Estimates, from a fitted model

compound | ML-estimated band-gap energy [eV]
LiLu(SO3)2 6.05
Co0.21Pt0.79TiO3 1.53
CaMnTi0.25Ge1.75O6 3.00
TmRbTe2 2.44
Gd2Te0.3Se0.7O2 2.77
BaNbS2N [I4/mcm] 1.25
monoclinic ordered Cd0.5Hg0.5C2N2Cl2 [C2/c, monoclinic] 4.35
Ba0.9Sr0.1Ge4O9 4.87
S0.92O0.08 2.66
Ti3Dy2Na2O10 3.40
Mo6ZrNa8O24 3.71
SiAs1.2P0.8 1.20
B0.9Al0.1P 2.08
Dy2SnSe5 0.85
HgPrCsTe3 1.68
K0.02Cs0.98TbS2 3.61